Surrogate-model predictions

When a nearest-neighbor pair of a Li interstitial and a K atom at an interstitial site in alpha-quartz SiO2 (P3221) is calculated with surrogate HSE06, the stabilization energy of the pair in K_i(-1) + Li_i(+1) → K_i–Li_i(0) is 2.09 eV.
We ran ML-HSE06 on a complex of a Be atom at an interstitial site and interstitial Na in wurtzite ZnO and found that its binding energy with the Fermi level at mid-gap is -0.84 eV.
When vacancy-assisted Ta on Zn sites (with V_Zn) [-2] in zinc-blende ZnTe is calculated with ML-r2SCAN, the hopping barrier for long-range diffusion is 1.56 eV.
We ran estimated HSE06 on Si at a site normally held by Ga and one Ag atom in place of a host In atom on neighbouring sites in InGaZnO4 (P2/m) (an ordered alloy) (remark: shallow levels aren't counted) and found that its transition level above valence band (+2/+1) is 0.08 eV.
When one F atom in an interstitial position directly beside an interstitial N atom in 4H-SiC is calculated with ML-estimated HSE06 (remark: shallow levels aren't counted), the thermodynamic +2/+1 level above the valence band is 0.85 eV.
We ran estimated HSE06 on the Sn-on-B substitution as a nearest neighbour of substitutional Zr on the B site in zinc-blende BAs and found that its association energy for Sn_B(+1) + Zr_B(+1) + 2 e⁻ → Sn_B–Zr_B(0) is -0.32 eV.
We ran ML-r2SCAN on C on O moving with a neighbouring V_O [-2] in zircon, ZrSiO4 and found that its migration barrier is 3.92 eV.
We ran surrogate HSE06 on interstitial Cr next to interstitial F in orthorhombic Si2N2O (remark: shallow levels aren't counted) and found that its 0/-1 level, VBM-referenced is 4.26 eV.
When interstitial Cu next to one Au atom in place of a host Si atom in diamond cubic Si is calculated with ML-predicted HSE06 (remark: shallow levels aren't counted), the ε(+1/0) measured down from the conduction band edge is 0.83 eV.
When the 1NN complex of substitutional W on the Hf site with the Mo_Hf substitutional defect in polar orthorhombic HfO2 (Pca21) is calculated with surrogate HSE06 (remark: shallow levels aren't counted), the transition level for 0/-1 relative to the VBM is 4.47 eV.
When a complex of Mo at a Ga site and Ta on the Ga site in zinc-blende GaAs (F-43m) is calculated with estimated HSE06, the binding energy (positive if they attract) (Mo_Ga(-1) + Ta_Ga(0) → Mo_Ga–Ta_Ga(-1)) is 0.36 eV.
When Mg on Ti's site next to interstitial Cl in anatase TiO2 is calculated with estimated HSE06, the binding energy of the neutral pair is 2.13 eV.
We ran ML-HSE06 on the +5 state of interstitial As in Y3Al5O12 (garnet) and found that its migration barrier is 1.65 eV.
We ran ML-estimated HSE06 on the Sr_In substitutional defect and the Be-on-In substitution on neighbouring sites in bixbyite In2O3 and found that its binding energy for Be_In(0) + Sr_In(-1) → Be_In–Sr_In(-1) is 0.66 eV.
We ran estimated HSE06 on interstitial Mn diffusion in InGaAs2 (P-4m2) (ordered zinc-blende, charge +1) and found that its migration barrier is 0.43 eV.
When a single B atom replacing In directly beside the Ge-on-In substitution in zinc-blende InP is calculated with estimated HSE06, the E_B (neutral) is -0.08 eV.
When Li at a Cd site next to substitutional Sn on the Cd sublattice in zinc-blende CdTe (F-43m) is calculated with ML-estimated HSE06, the Fermi-level-dependent binding energy at the conduction band's bottom is 0.11 eV.
When an interstitial vanadium atom adjacent to a substitutional Si impurity at the Ga site in α-GaN is calculated with ML-estimated HSE06 hybrid DFT (remark: shallow levels aren't counted), the donor ionization energy (+/0) is 0.05 eV.
We ran surrogate r2SCAN on diffusing Bi interstitials carrying total charge +5 in GeO2 (P42/mnm) (rutile) and found that its rate-limiting migration barrier is 1.93 eV.
We ran ML-HSE06 on C on Ga moving with a neighbouring V_Ga, q = +2 in GaSb (F-43m) (zinc-blende) and found that its migration enthalpy is 2.38 eV.
When the Ti_Mg-Ti_Mg pair in rock-salt MgO is calculated with ML-HSE06 (remark: shallow levels aren't counted), the +3/+2 level, VBM-referenced is 2.56 eV.
We ran surrogate HSE06 on a nearest-neighbor pair of Zn at a Ge site and a Zn atom occupying a Ge site in diamond-cubic Ge (Fd-3m) and found that its fixed-charge binding energy (q = -3) is -0.75 eV.
We ran surrogate HSE06 on the first-neighbour pair formed by As occupying one O site and Ti at a site normally held by Hf in HfSiO4 (I41/amd) and found that its fixed-charge binding energy (q = -2) is 0.15 eV.
When S migration by the vacancy mechanism in TiSi2 (Fddd) (C54, on Si's site, paired with a vacancy of Si) is calculated with surrogate r2SCAN, the migration barrier is 0.98 eV.